According to ML-r2SCAN with HSE06 band edges, ZrPt3 on InAlAs2(001) (remark: this method failed a lab check) has a φBn of 0.62 eV.
According to ML-RPBE, Si7CdAl2(114) [I4/mmm, No. 139] has an E_ads of OH (RPBE) of -1.11 eV.